Surrogate-model predictions

HfO2 (No. 29), defect pair of a tungsten-on-hafnium substitution and a lithium-on-hafnium substitution by ML-HSE06 hybrid DFT (remark: shallow levels aren't counted) => (2+/3+) level relative to the valence band maximum 0.28 eV